{"formula": "AgBi3O2(PO4)2", "sg": "P1", "case": "Sr on Ag's site", "xc": "ML-r2SCAN with HSE06 band edges", "remark": "further charges may be stable", "transition level above valence band (+1/0) [eV]": 3.00}
{"formula": "Ga2O3Zr", "sg": "P-31m, No. 162", "xc": "ML-r2SCAN", "plasma frequency [eV]": 3.25}
{"formula": "amorphous 60Ta2O5·26Al2O3·14La2O3", "xc": "ML-r2SCAN+rVV10", "remark": "a learned potential made the glass", "formation energy [eV/atom]": -3.19}
{"formula": "P6_3mc CdS(10-10) deposited on P4/nmm NaMgAs(001)", "xc": "ML-r2SCAN+rVV10", "remark": "this method failed a lab check", "work of separation [J/m²]": 0.59}
{"formula": "P-4m2 CdZnTe2(001) [zincblende (100)]/Pnma BeAl2O4(100) interface", "xc": "ML-r2SCAN+rVV10 with HSE06 band edges", "valence offset (film less substrate) [eV]": 2.51}
{"formula": "InIrMgPt", "sg": "F-43m, No. 216", "case": "(110) face", "xc": "ML-RPBE", "adsorption energy of N by RPBE [eV]": 0.24}
{"formula": "GaP(110) covered by WNi4", "xc": "ML-r2SCAN", "interface energy [J/m²]": 0.57}
{"formula": "δ-yttrium disilicate", "sg": "Pnma, No. 62", "case": "(010) face, from the bulk band edges", "xc": "ML-r2SCAN", "ionization potential [eV]": 4.87}
{"formula": "amorphous Zr26S74", "xc": "ML-r2SCAN with HSE06's shift", "remark": "a learned potential made the glass; this method failed a lab check", "predicted Tauc gap [eV]": 2.29}
{"formula": "VPd3 on AlN(000-1)", "xc": "ML-r2SCAN", "interface energy [J/m²]": 1.90}
{"formula": "Al2Mn3S4SnY3", "sg": "R-3m, No. 166", "case": "neutral Mn vacancy (V_Mn), Mn-rich limit", "xc": "ML-r2SCAN", "formation energy [eV]": 0.43}
{"formula": "amorphous 68Y2O3·27La2O3·5Ta2O5", "xc": "ML-r2SCAN", "remark": "a learned potential made the glass", "formation energy [eV/atom]": -3.46}
{"formula": "C12H11NO3S2", "sg": "P-1, No. 2", "xc": "ML-r2SCAN, quasi-harmonic to first order", "mean linear thermal expansion at 300 K by r2SCAN [10⁻⁶/K]": 22.6}
{"formula": "Cd2Li3O6Pd", "sg": "C2/m, No. 12", "xc": "ML-r2SCAN", "plasma frequency [eV]": 1.55}
{"formula": "Ac2Hg2RuSr2", "sg": "C2/m, No. 12", "case": "neutral Sr vacancy (V_Sr), Sr-rich limit", "xc": "ML-r2SCAN", "formation energy [eV]": 1.82}
{"formula": "Au4Ba2MgTa3", "sg": "R-3m, No. 166", "xc": "ML-r2SCAN", "plasma frequency [eV]": 2.74}
{"formula": "S4Ta2Zn", "sg": "Cmmm, No. 65", "xc": "ML-HSE06", "predicted band gap [eV]": 0.00}
{"formula": "amorphous N0.7Si0.3O2.35 on Ge7Sn", "xc": "ML-r2SCAN with hybrid band edges", "remark": "a learned potential made the glass; this method failed a lab check", "electron barrier [eV]": 3.22}
{"formula": "amorphous Si58As42", "xc": "ML-HSE06", "remark": "a learned potential made the glass", "predicted gap without tail states [eV]": 2.01}
{"formula": "La2CoFeO6", "sg": "R-3", "case": "(0001) surface, from the bulk band edges", "xc": "ML-HSE06", "ionization potential [eV]": 5.26}
{"formula": "amorphous As37Sb17Se18S28", "xc": "ML-r2SCAN+rVV10", "remark": "a learned potential made the glass", "density [g/cm³]": 4.26}
{"formula": "amorphous Ga14Te78As8", "xc": "ML-r2SCAN with HSE06's shift", "remark": "a learned potential made the glass; this method failed a lab check", "predicted Tauc gap [eV]": 0.63}
{"formula": "Rh(001) deposited on WSi2(001)", "xc": "ML-r2SCAN+rVV10", "remark": "this method failed a lab check", "work of separation [J/m²]": 5.45}
{"formula": "Im-3m Cr(100) deposited on P-3m1 Ta2C(01-11)", "xc": "ML-r2SCAN+rVV10", "remark": "this method failed a lab check", "work of separation [J/m²]": 3.84}
{"formula": "CuSTeY", "sg": "Pnma, No. 62", "xc": "ML-r2SCAN", "hole mass [m_e]": 0.55}
{"formula": "ZnZrNb2O8", "sg": "P2", "case": "interstitial H", "xc": "ML-r2SCAN with HSE06 band edges", "remark": "further charges may be stable", "transition level above valence band (0/-1) [eV]": 4.39}
{"formula": "CoNi2O8V2", "sg": "Cmce, No. 64", "xc": "ML-HSE06, on the structure from r2SCAN+U", "electronic permittivity": 4.68}
{"formula": "monolayer PtS2 on Sn(101)", "xc": "ML-r2SCAN+rVV10", "unrelaxed work of separation [J/m²]": 0.48}
{"formula": "GaP(110) covered by Ta2Ni", "xc": "ML-r2SCAN with HSE06 band edges", "remark": "this method failed a lab check", "electron barrier [eV]": 1.18}
{"formula": "InO24Sc7Y8", "sg": "P-1, No. 2", "case": "(102) face", "xc": "ML-r2SCAN", "surface energy [J/m2]": 1.38}
{"formula": "B2Pt8Si", "sg": "C2/m, No. 12", "case": "(111) face", "xc": "ML-r2SCAN", "surface energy [J/m2]": 1.63}
{"formula": "amorphous 59.2SiO2·27.5Bi2O3·13.4B2O3", "xc": "ML-r2SCAN+rVV10", "remark": "a learned potential made the glass", "density [g/cm³]": 5.23}